Machine-learning estimates, not calculations

{"compound": "monoclinic ZrO2", "space_group": "P21/c", "system": "In on Zr's site next to P on O's site", "method": "ML-estimated HSE", "binding energy of the complex (positive if bound) for (In_Zr–P_O)⁺⁶ formed from In_Zr⁻¹ + P_O⁺⁷ [eV]": 1.9}
{"compound": "β-gallium oxide", "system": "complex of a silicon atom occupying a gallium lattice site and the carbon interstitial (Si_Ga–Cᵢ)", "method": "ML-HSE", "remark": "shallow levels aren't counted", "transition level ε(+2/+3) measured from the VBM [eV]": 2.13}
{"compound": "calcium fluoride (CaF₂)", "space_group": "Fm3̄m", "system": "interstitial hafnium diffusion, fluorite-type, q=+4", "method": "surrogate HSE", "migration barrier [eV]": 2.98}
{"compound": "rutile TiO2", "space_group": "P42/mnm", "system": "Ga on Ti's site next to Si on Ti's site", "method": "ML-HSE", "binding energy of the complex (positive if bound) for Fermi level at the host's own trapped hole's level [eV]": 0.29}